## ordered Ba0.875Ca0.125O2 (space group I-42m, #121)
ML-PBE0 results
net spin moment: 0.000 Bohr magnetons per atom

## ZnAl4ZrN6 (zinc aluminum zirconium nitride) (space group Cm, #8)
ML-DFT (r2SCAN) results
net spin moment: 0.000 Bohr magnetons per atom